Learned estimates of DFT results for real and hypothetical materials (not simulated directly):

Within ML-r2SCAN+rVV10, the (110) facet of BaAgSn2S4 (Cmcm) is found to have a specific surface energy of 0.41 J m-2.
Within ML-r2SCAN+rVV10, the (010) surface of Y4AgTe3 (Cmmm) is found to have a specific surface energy of 0.68 J m-2.
The (101) facet of Au8Se (I4/mmm) was studied in ML-DFT (r2SCAN), where its specific surface energy equals 0.66 J m-2.
Within ML-DFT (r2SCAN), the (001) surface of BaGeSe3 (Cm) is found to have a specific surface energy of 0.26 J m-2.
Within ML-DFT (r2SCAN), the (010) facet of C7H7NS5 (P2_1/c) is found to have a specific surface energy of 0.07 J m-2.
The (20-1) facet of As16Te8Se31S (Cm) was studied in ML-DFT (r2SCAN), where its specific surface energy equals 0.12 J m-2.
Within ML-DFT (r2SCAN), the (100) facet of Au3Al2 (Pnma) is found to have a specific surface energy of 0.98 J m-2.
Within ML-r2SCAN+rVV10, the (10-10) facet of Rh2Cu (P-3m1) is found to have a specific surface energy of 2.68 J m-2.